Neural-network predictions for possibly hypothetical materials (not first-principles results)

When the Np–V antisite pair in NpVO5 (Pnma, orthorhombic) (charge: 0) is calculated with ML-r²SCAN, the energy to exchange two nearby atoms is 2.4 eV.